| compound | symmetry | case | theory | remark | result |
|---|---|---|---|---|---|
| lanthanum scandate | Pnma, No. 62 | $\mathrm{N_{O}}$ defect | ML-r²SCAN with HSE06 band edges | further charges may be stable | transition level above valence band (0/-1) 2.11 eV |
| Na4Al3Sn3O12Cl | P-43n | - | ML-r²SCAN | - | electronic permittivity 2.45 |
| strontium magnesium bismuth antimonide Sr$_{2}$MgBiSb | Cmc2$_{1}$, No. 36 | $\mathrm{Pb_{Bi}}$ defect | ML-DD-RSH-CAM | further charges may be stable | transition level above valence band (0/-1) 0.30 eV |
| a-Te-Ga-Sb (26 at.% Ga and 18 at.% Sb, balance Te) | - | - | ML-r²SCAN with HSE06's shift | a learned potential made the glass; this method failed a lab check | predicted Tauc gap 0.84 eV |
| CaGa$_{2}$As$_{2}$(10-14) [R-3m]/BaCu$_{4}$S$_{3}$(011) [Cmcm] heterojunction | - | - | ML-r²SCAN+rVV10 with HSE06 band edges | - | valence offset (film less substrate) 1.24 eV |
| PdGeAs$_{2}$ | Pmc2$_{1}$, No. 26 | - | ML-GGA-PBEsol | - | shear modulus 37.2 GPa |
| magnesium cadmium oxide MgCdO$_{2}$ | Cm, No. 8 | $\mathrm{N_{O}}$ defect | ML-r²SCAN with HSE06 band edges | further charges may be stable | transition level above valence band (0/-1) 2.14 eV |
| a-S-Se-Ge (31 at.% Se and 11 at.% Ge, balance S) | - | - | ML-r²SCAN with HSE06's shift | a learned potential made the glass; this method failed a lab check | predicted Tauc gap 2.04 eV |
| β-Al$_{1.25}$In$_{0.25}$Ga$_{0.5}$O$_{3}$–β-Al$_{0.25}$In$_{0.5}$Ga$_{1.25}$O$_{3}$ heterointerface grown on β-Al$_{0.25}$Ga$_{1.75}$O$_{3}$(−201) | - | - | an ML model of a dielectric-dependent hybrid + SOC | this method failed a lab check | electron barrier from the first layer into the second -0.83 eV |
| β-AlIn0.25Ga0.75O3/β-Al1.5Ga0.5O3 on β-Al1.25Ga0.75O3(010) | - | - | an ML model of a dielectric-dependent hybrid + SOC | this method failed a lab check | electron barrier from the first layer into the second 1.00 eV |
| gadolinium yttrium neptunium oxide Gd$_{2}$Y$_{3}$NpO$_{11}$ | C2/c, No. 15 | - | ML-HSE | - | electronic permittivity 4.41 |
| MgSe$_{2}$(110) [Pa-3]/MgO(100) [Fm-3m] heterojunction | - | - | ML-r²SCAN+rVV10 with HSE06 band edges | - | valence offset (film less substrate) 1.27 eV |
| Ca$_{4}$CN$_{4}$ | Pnma, No. 62 | - | ML-HSE | - | electronic permittivity 4.32 |
| Fe-B-Ni metallic glass (22 at.% B and 9 at.% Ni, balance Fe) | - | - | ML-r²SCAN | a learned potential made the glass | density 7.43 g/cm³ |
| iron hafnium zirconium sulfide FeHfZrS$_{5}$ | P2$_{1}$/m, No. 11 | - | ML-r²SCAN and r²SCAN+rVV10 | - | electronic permittivity 9.5 |
| Na2CsAl3F12 | R-3m | - | ML-r²SCAN | - | electron effective mass 0.54 m_e |
| Ca-Sn compound CaSn$_{2}$ | Cmcm, No. 63 | - | ML-r²SCAN | - | mean linear thermal expansion at 300 K 20.0 ppm/K |
| HfNi$_{2}$Si$_{2}$ on top of AlSb(110) | - | - | ML-r²SCAN with HSE06 band edges | this method failed a lab check | electron barrier 0.93 eV |
| Sc-Ag-In-Zn compound Sc$_{4}$Ag$_{2}$InZn | R-3m, No. 166 | - | ML-r²SCAN | - | shear modulus 36.0 GPa |
| LaGaO$_{3}$–SrTi$_{0.5}$Sn$_{0.5}$O$_{3}$ heterointerface grown on KTa$_{0.5}$Sb$_{0.5}$O$_{3}$(001) | - | - | an ML model of a dielectric-dependent hybrid + SOC | this method failed a lab check | electron barrier from the first layer into the second -0.54 eV |
| HfGe$_{2}$O | Cmmm, No. 65 | - | ML-r²SCAN | - | resistivity at 300 K 24.2 μΩ cm |
| a-B$_{19.1}$Ga$_{14.7}$Bi$_{6.2}$La$_{4.4}$O$_{33.3}$N$_{22.2}$ | - | - | ML-r²SCAN+rVV10 | a learned potential made the glass | formation energy -1.70 eV/atom |
| P21/c La2SiO5(010) on P63/mmc MoS2(0001) | - | - | ML-r²SCAN+rVV10 | this method failed a lab check | work of separation 0.36 J/m² |
| Na$_{2}$B$_{2}$S$_{5}$ | Pbcn, No. 60 | temperature: 300 | ML-r²SCAN | - | mean lattice thermal conductivity with one isotope of each element at 300 K by the Boltzmann equation in r2SCAN 0.58 W/(m K) |
| RbBa7SrAg7As8 | P-1 | - | ML-HSE | - | predicted band gap 0.83 eV |
| BaO-ended BaSnO$_{3}$(001) (cubic perovskite type) with an AgMg(110) overlayer | - | - | ML-r²SCAN+rVV10 | this method failed a lab check | work of separation 0.71 J/m² |
| Ti-Sr compound TiSr$_{9}$ | R-3, No. 148 | - | ML-r²SCAN | - | formation energy 0.11 eV/atom |
| samarium yttrium germanide SmYGe$_{2}$ | Cmcm, No. 63 | - | ML-r²SCAN | - | bulk modulus 81 GPa |
| CdZnTe$_{2}$(001) [P-4m2] [zincblende (100)]/CuBSe$_{2}$(110) [I-42d] heterojunction | - | - | ML-r²SCAN+rVV10 with HSE06 band edges | - | valence offset (film less substrate) 0.63 eV |
| amorphous zinc hafnium gallium oxide (Zn$_{0.46}$Hf$_{0.34}$Ga$_{0.2}$O$_{1.44}$) | - | - | ML-r²SCAN | a learned potential made the glass | static dielectric constant 15.3 |
| Sn$_{4}$Nd$_{3}$Tb$_{9}$Ca$_{12}$S$_{32}$ | Cm, No. 8 | - | ML-r²SCAN | - | formation energy -2.17 eV/atom |
| calcium manganese hafnium selenide CaMnHf$_{2}$Se$_{6}$ | P312, No. 149 | (10-10) face | ML-r²SCAN | - | surface energy 0.53 J/m2 |